ML estimates for possibly hypothetical materials (not simulated directly)

- Ti3Co4Mn (space group R-3m, rhombohedral): ML-r2SCAN transport spin polarization 70 %
- La3Cu3Co (space group Imm2, orthorhombic): ML-r2SCAN transport spin polarization 7 %
- SrOMg2Ni8 (space group R3m, rhombohedral): ML-r2SCAN transport spin polarization 20 %
- Sr9AlRe6Ge16 (space group Pmm2, orthorhombic): ML-r2SCAN transport spin polarization 0 %
- SrFe4In8 (space group I4/mmm, tetragonal): ML-r2SCAN transport spin polarization 44 %
- V4RuBi2 (space group I4/mcm, tetragonal): ML-r2SCAN transport spin polarization 1 %
- Ba26IrRh3NO6 (space group P4/nmm): ML-r2SCAN+rVV10 transport spin polarization -8 %
- AlRuFeO6 (space group P-31c): ML-r2SCAN transport spin polarization 48 %